According to ML-HSE06, tetragonal Be4MnSe5 in No. 82 has an estimated VBM–CBM gap of 3.31 eV.

At the ML-HSE06 level, monoclinic Ce2V2O2Se3 in No. 12 shows an estimated VBM–CBM gap of 1.77 eV.

According to ML-HSE06, triclinic In2HfO5 in No. 2 has an estimated VBM–CBM gap of 3.55 eV.

According to ML-G0W0 with spin-orbit coupling, NdGaO3 in Pnma (remark: 4f levels left out) has an estimated VBM–CBM gap of 6.13 eV.